Estimates, from a fitted model

For each compound: ML-estimated a lattice parameter [Å]; ML-estimated coefficient of thermal conductivity [W/(m K)]; ML-estimated Debye temperature [K]
GeMn6S8 (Fm-3m): 8.96 2.12 330
ErGaCu3O6 (R-3m): 5.458 3.43 400
CsDySe2 (R-3m): 4.237 1.63 200
EuLi4 (P63/mmc): 7.13 19.2 200
Nb3Rh0.66Au0.34 (Pm-3n): 5.240 9.3 330
Ca0.95Mg0.05SbPd1.25 (F-43m): 8.20 12.9 240
RuSe0.1576S1.8124 (Pa-3): 5.865 13.9 520
AgNiP (P4/nmm): 4.063 19.0 280
Nb0.53V1.47CS (P6_3/mmc): 3.154 17.3 560
Ca3Zn3Ir0.06Te1.94O12 (I4132): 9.55 2.50 440
Na3CO3F (R-3c): 6.38 1.99 430
As3H7NO13Sn2 (P2_13): 9.25 1.49 320
AuCo2Hf (Fm-3m): 5.815 32.8 310
Yb2Co3O10 (P4/mbm): 6.211 5.00 400
Tb3TlC (Pm-3m): 4.792 2.34 290
Al3Ho3La2O12 (Ia-3d): 11.30 3.37 490